Surrogate-model predictions

| compound | symmetry | case | functional | result |
|---|---|---|---|---|
| α-Al2O3 | R-3c | As on O's site next to interstitial Ni | ML-estimated hybrid DFT (HSE06) | Eb for As_O^× + Ni_i^•• -> (As_O-Ni_i)^•• (> 0 is attractive) 1.16 eV |
| monoclinic HfO2 | P21/c | Ag on Hf's site next to interstitial Fe | surrogate hybrid DFT (HSE06) | Eb for Fermi level at the host's own trapped hole's level (> 0 is attractive) 0.48 eV |